compound  symmetry  theory  remark  predicted band gap [eV]
PtSc2S4  C2/c  ML-HSE06  -  1.63
RbRaPrO3  R3m  ML-DD-RSH-CAM with spin-orbit coupling  4f levels left out  5.28
Rb3Ga2Br9  P6_3/mmc  ML-HSE06  -  3.54
Na2BeCl4  Pnma  ML-HSE06  -  7.10
KEuO2  P6_3/mmc  ML-HSE06  -  3.19
KLiZnO2  P21  ML-GW (G₀W₀@r²SCAN)  -  4.99
LiAg2ScF6  R-3  ML-HSE06  -  4.77
GeS  Cmcm  ML-HSE06  -  0.52
HgAu4Ge2Se7  Cc  ML-DD-RSH-CAM with spin-orbit coupling  -  1.76
Be4Si2As3Se12  P2_1/m  ML-HSE06  -  0.53
CoH10P4O16  P-1  ML-HSE06  -  5.17
Bi3O4F2  I-4  ML-HSE06  -  0.17
Na4SrF6  Cmcm  ML-HSE06  -  8.36
Ca3SbCo  P-1  ML-DD-r²SCANH with spin-orbit coupling  -  0.67
K2Se3S22  C2  ML-HSE06  -  2.74
PuCoF3  Pnma  ML-HSE06  -  2.08